Machine-learning estimates, not calculations

Compound, Theory, Work of separation [J/m²]
P63/mmc V2AlC(0001) on P63/mcm Hf5Ge3(0001), estimated r²SCAN+rVV10, 4.16
F-43m AgI(100) on Fm-3m KCl(110), estimated r²SCAN+rVV10, 0.35